Estimated by a model fitted to DFT

rhombohedral B₁₃C₂(011̄2)/rhombohedral CaPtF₆(112̄0)
functional: ML-predicted r²SCAN+rVV10
remark: this method failed a lab check: work of separation
work of separation: 2.3 J/m²

CaZrO₃(001) (orthorhombic perovskite structure)–Zn(0001) interface
functional: ML-predicted r²SCAN+rVV10
remark: this method failed a lab check: a work of adhesion's change between two substrates
work of separation: 0.8 J/m²

tetragonal AlGaAs₂(100) [zincblende (110)]/PbFCl-type LaSF(001)
functional: ML-predicted r²SCAN+rVV10
work of separation: 0.5 J/m²

Pm-3n Mo3Ge(100) on Fm-3m HfC(100)
functional: ML-predicted r²SCAN+rVV10
work of separation: 2.8 J/m²

NaCl-type TbTe(100)/D022 NbGa₃(001)
functional: ML-predicted r²SCAN+rVV10
work of separation: 1.5 J/m²

hexagonal ZrB₂(112̄0)/rhombohedral CuAlO₂(011̄2)
functional: ML-predicted r²SCAN+rVV10
remark: this method failed a lab check: work of separation
work of separation: 1.7 J/m²

monoclinic Pt₃Si(110)/antifluorite Li₂O(111)
functional: ML-predicted r²SCAN+rVV10
remark: this method failed a lab check: work of separation
work of separation: 1.2 J/m²

body-centered tetragonal In(001)/trigonal Sb₂Te(0001)
functional: ML-predicted r²SCAN+rVV10
work of separation: 0.5 J/m²

P4/mmm MnGa(001) on Fm-3m GeTe(100)
functional: ML-predicted r²SCAN+rVV10
remark: this method failed a lab check: work of separation
work of separation: 2.2 J/m²

Pm-3m TmAu(100) on Fm-3m Li2Se(111)
functional: ML-predicted r²SCAN+rVV10
remark: this method failed a lab check: work of separation
work of separation: 0.9 J/m²

tetragonal CrO₂(110)/zircon-type GdVO₄(100)
functional: ML-predicted r²SCAN+rVV10
remark: this method failed a lab check: work of separation
work of separation: 1.5 J/m²

hexagonal MoN(112̄0)/CsCl-type NdHg(110)
functional: ML-predicted r²SCAN+rVV10
work of separation: 3 J/m²

IrO₂(101) (rutile structure)–Re(0001) interface
functional: ML-predicted r²SCAN+rVV10
remark: this method has passed no lab check, and failed one on pairs that react
work of separation: 4 J/m²

Fm-3m Mg2Sn(110) on Fm-3m RbCl(100)
functional: ML-predicted r²SCAN+rVV10
work of separation: 0.3 J/m²

β′-NbRu(101)/rhombohedral RbIO₃(112̄0)
functional: ML-predicted r²SCAN+rVV10
remark: this method failed a lab check: work of separation
work of separation: 3.5 J/m²

orthorhombic Zr₂Se(100)/fcc Au(110)
functional: ML-predicted r²SCAN+rVV10
work of separation: 2.2 J/m²